TaAl2CsO6 (space group I41/a) by ML-hybrid DFT (HSE06) -> ion-clamped dielectric constant 2.62
SnRb2S3 (space group C2/m) by ML-hybrid DFT (HSE06) -> ion-clamped dielectric constant 3.46